CdSn2O5 in Cmcm, interstitial O by ML-HSE06 (remark: further charges may be stable) → (+/0) defect level above the top of the valence band 0.86 eV